{"compound": "Cmc2₁ Rb₂S₃(110) on P3̄m1 Ge₂Sb₂Te₅(0001)", "method": "ML-r2SCAN+rVV10 with HSE06 band edges", "VBO (Rb₂S₃ relative to Ge₂Sb₂Te₅) [eV]": -0.29}
{"compound": "magnesium vanadium oxide (MgV₅O₁₀)", "space_group": "No. 2", "system": "neutral O-site vacancy, O-rich regime", "method": "ML-r²SCAN", "energy of formation [eV]": 4.57}
{"compound": "manganese iron platinum carbide (Mn₅Fe₅Pt₆C)", "space_group": "No. 12", "method": "ML-r²SCAN", "estimated bandgap [eV]": 0.00}
{"compound": "TiN(001)/orthorhombic perovskite-type SrHfO₃(001) interface", "method": "ML-r2SCAN+rVV10", "remark": "this method failed a lab check", "separation work [J m⁻²]": 1.37}
{"compound": "GeRu₇O₁₆", "space_group": "No. 71", "method": "ML-r²SCAN", "bulk elastic modulus [GPa]": 261}
{"compound": "amorphous Al0.9Hf0.1O1.55 on Ga2AsP", "method": "ML-r2SCAN with hybrid band edges", "remark": "a learned potential made the glass; this method failed a lab check", "electron barrier height [eV]": 1.95}
{"compound": "KSrLaS3", "space_group": "C2/m", "method": "ML-HSE", "estimated bandgap [eV]": 3.28}
{"compound": "aluminum containing dissolved zirconium at 650 kelvin", "method": "ML-r²SCAN", "free energy of grain boundary segregation [eV]": -0.43}